compound; space group; method; longitudinal piezoelectric d constant maximised over direction [pC/N]
PdRuTl2Zr2; I-42d; ML-r²SCAN; 7.7
InLa3MgS7; P6_3; ML-r²SCAN; 36.1
AcO8ScV2; I-4m2; ML-r²SCAN; 2.9
Hg5Se12Zn7; Pm; ML-r²SCAN; 4.3
CoGaO6Te; P4_2nm; ML-r²SCAN+U; 0.5
PtO; P212121; ML-r²SCAN; 2.3
O8S2SeTeZn8; P1; ML-r²SCAN; 8.1
As3Cd2Ge2Sb; C2; ML-r²SCAN; 1.5
SrTiTeO6; P312; ML-r²SCAN; 1.1
Sr3ZnTe4; P-43m; ML-r²SCAN+rVV10 and r²SCAN; 31.9
Mg2S3Zn; Fdd2; ML-r²SCAN; 4.7
BaZnF4; Cmc21; ML-r²SCAN; 12.5
Rb2S3Sc2Te; C2; ML-r²SCAN+rVV10 and r²SCAN; 4.8
BiInPt2Ti2; I-42d; ML-r²SCAN; 5.0
Mg3P4; Fdd2; ML-r²SCAN+rVV10 and r²SCAN; 2.6
Ca4MgO6Sr; Cmc2_1; ML-r²SCAN; 4.5
HgH2SO2F4; Pmn21; ML-r²SCAN; 14.1
BaNO2Pa; P4mm; ML-r²SCAN; 27.9
Cu5Co13O24; C2; ML-PBEsol+U; 0.9
AgBr11Cd8Cs; F-43m; ML-r²SCAN; 9.7
Hf3O8Sn; Cm; ML-r²SCAN+U and HSE06; 9.5
LiP2Se6V; P1; ML-r²SCAN+rVV10 and HSE06; 3.3
O6RaTeTi; P312; ML-r²SCAN; 1.0
CoO4Sb; I4_1md; ML-r²SCAN and HSE06; 0.7